Estimated by a model fitted to DFT

Task: estimate the ML-r2SCAN+rVV10 result for an Y(0001) coating on scheelite-structured LiYF₄(101) (remark: this method failed a lab check: a work of adhesion's change between two substrates).
Answer: work of interfacial separation per unit area 0.85 J/m2

Q: What does ML-r2SCAN+rVV10 give for an Ir(001) coating on V-ended A15-structured V₃Si(001) (remark: this method has passed no lab check, and failed one on pairs that react)?
A: The work of interfacial separation per unit area is 5.9 J/m2.

Task: estimate the ML-r2SCAN+rVV10 result for R3̄m Th₃N₄(0001) deposited on I4/mmm Bi₂O₂Se(101).
Answer: interface separation energy 1 J/m2

Task: estimate the ML-r2SCAN+rVV10 result for P4/nmm LaCuOS(101) deposited on R3̄m CaGa₂As₂(101̄4).
Answer: interface separation energy 1.29 J/m2